Surrogate-model predictions

When a film of ZnCl2(010) (Pna2_1) on ZnF2(110) (P4_2/mnm) is calculated with surrogate r2SCAN+rVV10, the work of separation is 0.68 J/m².